Estimates, from a fitted model

For each compound: ML-estimated phonon thermal conductivity [W/(m K)]; ML-estimated formation enthalpy [eV/at.]
Tl2Ge2Hg3S6Se2 0.429 -0.37
Co4FeRh3 12.3 -0.06
B2GaV 26.1 -0.43
Sb2AsRh 8.4 -0.37
Ba6Fe25Te27 1.08 -0.50
Zr0.3Nb0.8CoSb0.7 5.6 -0.46
Cu2B2Ga (P-3m1) 5.3 -0.02
PtS1.7Se0.3 27.6 -0.37
CdCuGaSe3 2.86 -0.61
NAlRu2 15.9 -0.51
Cu0.01Bi1.5In0.5Te2Se (No. 166) 0.57 -0.29
BaCaP2 2.51 -1.2
ILuTe 1.86 -1.5
GeSbSc3Te7 0.89 -0.9
Ag4As2Ca 0.70 -0.31
Fe6Ga6Tb 4.55 -0.31